Calculated results with some random noise added

## monoclinic HfO2, Ti_Hf substitutional defect next to a single Hf vacancy
approximate HSE06 results
remark: Ti_Hf–v_Hf(-4) may not be converged; some electrons of Ti_Hf–v_Hf(-5) may be the host's own; Ti_Hf–v_Hf(-5) may not be converged; Ti_Hf–v_Hf can rearrange into a lower defect
energy of the -4/-5 transition above the valence band top: 4.64 eV

## hafnon, HfSiO4, Y on the Hf sublattice next to the Y-on-Hf substitution
approximate HSE06 results
energy lowering upon pairing, Y_Hf(-1) + Y_Hf(0) → Y_Hf–Y_Hf(-1): -0.09 eV